Surrogate-model predictions

polar orthorhombic HfO2, Be_Hf-V_O complex by surrogate HSE06 (remark: shallow levels aren't counted) => ε(-2/-4) − E_V 5.72 eV
wurtzite AlN, rhenium atom occupying an aluminum site paired with a nitrogen vacancy by ML-estimated HSE06 (remark: shallow levels aren't counted) => (-2/-3) level measured from the valence band maximum 5.6 eV